Values estimated by a neural network (not simulated directly):

* Ag2ZnSnS4(001) on top of trigonal Si3N4(10-10): ML-r2SCAN+rVV10 with HSE06 band edges valence band offset E_v(film) − E_v(substrate) 0.60 eV
* Ca2Si(011) on top of t-HfO2(100): ML-r2SCAN+rVV10 with HSE06 band edges valence band offset E_v(film) − E_v(substrate) 4.73 eV
* Sb2S3(100) on top of K3As(0001), lattice match 2: ML-r2SCAN+rVV10 with HSE06 band edges valence band offset E_v(film) − E_v(substrate) -1.30 eV
* TeO3(0001) on top of CaCd2P2(0001): ML-r2SCAN+rVV10 with HSE06 band edges valence band offset E_v(film) − E_v(substrate) -2.59 eV